Estimates, from a fitted model

ML-estimated formation enthalpy per atom [eV/atom]:
Cl6LiP is -1.06
HfLi is 0.02
Cl6Cs2KSc is -2.44
SSb is -0.27
Ba4Br11H6Y3 is -1.87
BZr2 is -0.56
I6K2Sn is -0.97
BrI4InSeSn is -0.59
Ir4Si5 is -0.61
TiSn0.8Zn2.2 is -0.29
Ga2HfMgO6 is -2.89
Ba3Ta2 is 0.18
Al3Ru is -0.53
SrH4I2O8 is -1.10
V0.8Nb0.2C0.93 is -0.61
Cr3Sn is 0.03